LaCrOOs2 (space group P4/nmm)
functional: ML-hybrid DFT (HSE06)
predicted E_g^SOC: 0.0 eV

RbPbFeOF6 (space group C2/m)
functional: ML-r2SCAN+U
predicted E_g^SOC: 2.8 eV

PuNpTa4O12 (space group C222)
functional: ML-DFT (r2SCAN)
predicted E_g^SOC: 0.2 eV

Tl2YScTe4 (space group P2/m)
functional: ML-r2SCAN+rVV10
predicted E_g^SOC: 0.3 eV